A fitted model's guesses for possibly hypothetical materials (not calculations).

At the ML-DFT-r2SCAN level, amorphous Zr-B (25 at.% B, balance Zr) (remark: a learned potential made the glass) shows a gravimetric density of 6.25 g/cm3.